Rough figures, taken from calculations and perturbed at random

c-Si, vacancy left by a missing Si atom in the first coordination shell of a single As atom replacing Si by approximate HSE06 -> binding energy of the complex formed via As_Si(+1) + v_Si(0) → As_Si–v_Si(+1) 1.35 eV
sapphire (Al2O3), C_Al substitutional defect immediately neighbouring a single Zr atom replacing Al by approximate HSE06 (remark: C_Al–Zr_Al(0) has rearranged away from the named sites; C_Al–Zr_Al(-2) has rearranged away from the named sites; the host may rearrange around C_Al–Zr_Al(-2)) -> 0/-2 thermodynamic level (from VBM) 6.26 eV
wurtzite AlN (space group P63mc), C on the N sublattice immediately neighbouring Ge occupying one Al site by approximate HSE06 -> neutral complex dissociation energy 5.31 eV
polar orthorhombic HfO2, nearest-neighbor pair of Si on the Hf site and La on the Hf site by approximate HSE06 (remark: some electrons of La_Hf–Si_Hf(-3) may be the host's own) -> ε(-1/-3) − E_V 5.67 eV
ZnS, diffusing Br interstitials carrying total charge -1, zinc-blende by approximate HSE06 -> energy barrier for diffusion (excluding formation) (in all three dimensions) 0.03 eV
3C-SiC, single B atom replacing Si in the first coordination shell of B on the C sublattice by approximate HSE06 -> association energy for B_C(0) + B_Si(-1) → B_C–B_Si(-1) 0.85 eV
zinc-blende AlAs (space group F-43m), V_Al vacancy by approximate HSE06 (remark: v_Al can rearrange into a lower defect) -> ε(-1/-2) − E_V 0.87 eV
GeO2 (space group P42/mnm), yttrium hopping via vacancies, rutile, on Ge's site, paired with a vacancy of Ge, charge -5 by approximate r2SCAN (remark: The guest and the vacancy have formal charges of one sign, so they may repel, and be kept together only by the definition) -> migration barrier (within the (1 1 0) plane) 2.62 eV
HfSiO4 (space group I41/amd), H atom at an interstitial site beside Si on the Hf site by approximate HSE06 (remark: some electrons of Si_Hf–H_i(-3) may be the host's own) -> binding energy evaluated at the conduction band's bottom 0.07 eV
zircon, ZrSiO4, +1 state of H in interstitial configuration by approximate HSE06 -> diffusion barrier (along [0 0 1]) 0.52 eV
HfZrO4 (space group Pc), tantalum replacing a hafnium atom next to an extra, interstitial hydrogen atom, an ordered alloy by approximate HSE06 (remark: some electrons of Ta_Hf–H_i(-5) may be the host's own; Ta_Hf–H_i(-5) may not be converged; some electrons of Ta_Hf(-4) may be the host's own) -> binding energy for Ta_Hf(-4) + H_i(-1) → Ta_Hf–H_i(-5) 0.49 eV
BeO (space group P63mc), F in interstitial configuration with charge -1, wurtzite by approximate HSE06 -> activation energy for migration (within the (0 0 1) plane) 0.49 eV
bulk hexagonal BN, 0 state of Ag_i, unpaired electrons: 1 by approximate r2SCAN -> migration barrier (within the (0 0 1) plane) 0.26 eV
bixbyite In2O3, fluorine interstitial by approximate HSE06 (remark: F_i can rearrange into a lower defect) -> ε(0/-1) above the valence band maximum 1.05 eV
β-Si3N4, interstitial O atom and an extra O atom between lattice sites side by side by approximate HSE06 (remark: O_i–O_i can rearrange into a lower defect; the host may rearrange around O_i(-2)) -> pair binding energy for a Fermi level at mid-gap 1.35 eV
alpha-SnO, substitutional Ga on the Sn site as a nearest neighbour of one K atom in place of a host Sn atom by approximate HSE06 -> (0/-2) level measured from the valence band maximum 0.39 eV
wurtzite GaN (space group P63mc), nearest-neighbour configuration of one Al atom in place of a host Ga atom and the O-on-N substitution by approximate HSE06 -> binding energy evaluated at mid-gap 0.01 eV
C-type Sc2O3, Si on Sc's site next to Si on Sc's site by approximate HSE06 -> 0/-2 thermodynamic level below the CBM 0.24 eV
fluorite CaF2, nearest-neighbour pair of a single Ca vacancy and Na substituting for Ca by approximate HSE06 (remark: the host may rearrange around Na_Ca–v_Ca(0); the host may rearrange around v_Ca(0)) -> binding energy (positive if they attract) (Na_Ca(0) + v_Ca(0) → Na_Ca–v_Ca(0)) 0.63 eV
monoclinic ZrO2 (space group P21/c), substitutional Y on the Zr site directly beside the Sr_Zr substitutional defect by approximate HSE06 (remark: the host may rearrange around Sr_Zr–Y_Zr(0); the host may rearrange around Sr_Zr–Y_Zr(-1)) -> ε(0/-1) referenced to the valence band edge 0.65 eV
ZnO, interstitial Pd atom in charge state 0, wurtzite by approximate r2SCAN -> activation energy for migration (in all three dimensions) 0.91 eV
germanium, nearest-neighbor pair of boron substituting for germanium and arsenic replacing a germanium atom by approximate HSE06 -> stabilization energy of the pair in As_Ge(+1) + B_Ge(-1) → As_Ge–B_Ge(0) 0.42 eV
zinc-blende GaP (space group F-43m), nearest-neighbour pair of the S_P substitutional defect and the S-on-P substitution by approximate HSE06 (remark: the host may rearrange around S_P–S_P(0)) -> binding energy for E_F pinned at the conduction band's bottom 1.3 eV
In0.5Ga0.5As, with In and Ga in alternate (001) planes (the real alloy is mostly random), vacancy on the Ga site beside S on the As site by approximate HSE06 (remark: S_As–v_Ga(0) may not be converged; v_Ga can rearrange into a lower defect) -> binding energy (positive if they attract) (S_As(+1) + v_Ga(-1) → S_As–v_Ga(0)) 0.88 eV
2H-WSe2 (space group P63/mmc), interstitial H next to interstitial H by approximate HSE06 -> binding energy for H_i(0) + H_i(0) → H_i–H_i(0) 1.64 eV
2H-WS2 (space group P63/mmc), Re_W-V_W complex by approximate HSE06 (remark: the donor level of Re_W is probably too deep) -> pair binding energy (Re_W(+1) + v_W(-2) → Re_W–v_W(-1)) 1.32 eV
zinc-blende InP, nearest-neighbour pair of Zn substituting for In and one Be atom in place of a host In atom by approximate HSE06 (remark: the host may rearrange around Be_In–Zn_In(0)) -> binding energy of the neutral pair 0.15 eV
α-quartz SiO2 (space group P3221), one Zr atom in place of a host Si atom as a nearest neighbour of a vacancy on the Si sublattice by approximate HSE06 (remark: Zr_Si–v_Si can rearrange into a lower defect) -> binding energy (positive if they attract) (between neutral defects) 2.57 eV
beta-Ga2O3, In on Ga's site next to interstitial O by approximate HSE06 -> binding energy (positive if they attract) (between neutral defects) -0.3 eV
2H-MoS2 (space group P63/mmc), Re substituting for Mo and one H atom in an interstitial position side by side by approximate HSE06 (remark: the donor level of Re_Mo is probably too deep) -> binding energy (positive if they attract) (Re_Mo(0) + H_i(0) → Re_Mo–H_i(0)) 0.71 eV
sphalerite-type CdTe, Ag on Cd's site next to As on Te's site by approximate HSE06 (remark: the host may rearrange around Ag_Cd–As_Te(0)) -> transition level for 0/-1 relative to the VBM 0.61 eV
zinc-blende SiGe, complex of the V_Ge defect and Sb at a site normally held by Si at nearest-neighbour separation, an ordered alloy by approximate HSE06 (remark: Sb_Si–v_Ge(-2) can rearrange into a lower defect; Sb_Si–v_Ge can rearrange into a lower defect; v_Ge(-3) can rearrange into a lower defect) -> binding energy (attraction positive) for Sb_Si(+1) + v_Ge(-3) → Sb_Si–v_Ge(-2) 2.02 eV